Note: every value here is a machine-learned estimate of the named method's result; none was calculated or measured. Some random noise has been added.

Going by ML-predicted HSE06, the defect-pair binding energy for the nearest-neighbour configuration of interstitial Cu and Re at a site normally held by Ge in SiGe (remark: all defects neutral) should be 1.4 eV.
For the association energy (energy released on pairing, with all species neutral) of the Sc_Ge substitutional defect next to Ga on the Ge sublattice in SiGe, ML-predicted HSE06 yields 0.75 eV.
We report the ML-predicted HSE06 defect binding energy (pair and separate parts all uncharged, positive means bound) for an interstitial Mn atom and the Pt interstitial on neighbouring sites in germanium as 1.4 eV.
Result for the first-neighbour pair formed by a single S interstitial and interstitial Na in silicon, ML-predicted HSE06 level, pairing energy (isolated neutral defects minus neutral pair, positive if bound): 1.2 eV.
The ML-predicted HSE06 data give the capture energy (drop in energy on adding one neutral interstitial to the neutral cluster) for interstitial F added to the dopant-decorated vacancy Se2V in germanium as 1.68 eV.
[ML-predicted HSE06] The pair binding energy (neutral charge states, negative if unbound) for SiGe, ordered as zinc blende (the real alloy is random) with C occupying one Si site sitting right next to an extra vanadium atom between lattice sites is 0.7 eV.
Here the neutral-interstitial binding energy for the complex formed when an extra Au atom between lattice sites joins a vacancy whose nearest neighbours include three B in germanium is given by ML-predicted HSE06 as 4.62 eV.
The ML-predicted HSE06 number for the capture energy (drop in energy on adding one neutral interstitial to the neutral cluster) of a vacancy decorated with three Al on adjacent substitutional sites in germanium after capturing an extra Li atom between lattice sites is about 1.0 eV.
Next is the 1NN complex of Ag substituting for Ge with a substitutional Nb atom in Ge, where ML-predicted HSE06 puts the binding energy (neutral pair relative to its separate neutral parts, positive if bound) at 1.1 eV.
We report the ML-predicted HSE06 pair binding energy (neutral charge states, negative if unbound) for the nearest-neighbour configuration of a vacancy left by a missing Ge atom and the Ru-on-Ge substitution in SiGe as 1.5 eV.
For substitutional Se on the Ge site directly beside one Te atom in place of a host Ge atom in germanium, the ML-predicted HSE06 pair binding energy (energy of the isolated neutral defects minus that of the neutral pair) is 1.95 eV.
The ML-predicted HSE06 result for the interstitial trapping energy of a complex of one vacancy and three S on adjoining lattice sites in Si (Fd-3m) with vanadium at an interstitial site attached (remark: all defects neutral) is 1.5 eV.
For the Ni interstitial attached to the SnV complex in Ge (Fd-3m) (remark: all defects neutral), we find the ML-predicted HSE06 stepwise interstitial binding energy to be 2.8 eV.
The ML-predicted HSE06 result for the binding energy (drop in energy from two distant neutral defects to one neutral pair) of interstitial Hf immediately neighbouring substitutional Ni on the Ge site in germanium is 2.6 eV.
If ML-predicted HSE06 is used for a pair of adjacent defects in germanium comprising O occupying one Ge site and Si substituting for Ge, the resulting pair binding energy (energy of the isolated neutral defects minus that of the neutral pair) is 0.5 eV.
Density functional theory with ML-predicted HSE06 puts the binding energy (cost of moving the two defects far apart, all species neutral) for Co substituting for Ge immediately neighbouring the S interstitial in SiGe, ordered as zinc blende (the real alloy is random) at about 1.6 eV.
